Estimates, from a fitted model

At ambient conditions the ML-estimated formation energy of ErPt is -1.1 eV/atom.
At ambient conditions the ML-estimated formation energy of B<sub>3</sub>Ga<sub>5</sub>O<sub>12</sub> is -2.5 eV/atom.